Neither calculated nor measured, every value below is a machine-learned model's estimate of what the named method would find. Some random noise has been added.

Here the bulk-to-interface segregation energy for an extra Cr atom between lattice sites located at the Si(001)/amorphous Ga2O3 boundary (remark: an idealized interface; a learned potential made the glass) is given by estimated r2SCAN as 0.2 eV.
Estimated r2SCAN | the Pt/Ge(001) heterointerface hosting one Mn atom in an interstitial position (remark: an idealized interface) | interface segregation energy (referenced to the dopant inside the semiconductor, negative if the best interface site attracts it) | -1.8 eV
The segregation energy per atom (most stable interface position minus a position inside the semiconductor) obtained with estimated r2SCAN for Sn (white tin) on Si(001) with one Ni atom in an interstitial position at the interface (remark: an idealized interface) is -1.0 eV.
In the estimated r2SCAN description of the Cl_i defect located at the Si(001)/Y5Ge3 boundary (remark: an idealized interface), the segregation energy (minimum dopant energy over interface sites minus its energy within the semiconductor) is -3.7 eV.
We consider the Sn-on-Si substitution placed at the Mo2C (ζ-Fe2N type)-on-Si(110) interface (remark: an idealized interface), for which the estimated r2SCAN interface segregation energy is -0.59 eV.
In the case of an interface between ZrPt3 (relaxed from COD 1522858) and Si(111) containing Sn substituting for Si (remark: an idealized interface), the interfacial dopant segregation energy from estimated r2SCAN is -0.6 eV.
If estimated r2SCAN is used for a substitutional N atom at an interface site in the Ta2C (relaxed from COD 8101059)/Ge(111) stack (remark: an idealized interface), the resulting best-site segregation energy is about -3.4 eV.
Using estimated r2SCAN, we find that the segregation energy per dopant atom for N at an interstitial site sitting between the RhSn2 film and the Si(001) surface (remark: an idealized interface) is -1.9 eV.
The dopant segregation energy (best interface site relative to the semiconductor interior, negative if the interface is preferred) for a single W interstitial located at the Si(110)/In boundary (remark: an idealized interface), according to estimated r2SCAN, is -1.5 eV.
With the estimated r2SCAN functional, the interfacial dopant segregation energy for ZrGe on Si(001) with the Zn_i defect at the interface (remark: an idealized interface) works out to -2.95 eV.
